At the ML-r2SCAN+rVV10 with HSE06 band edges level, the La2O2Te(101) [I4/mmm]/Si(111) [Fd-3m] heterointerface, fit 4 shows a valence offset (film less substrate) of 0.12 eV.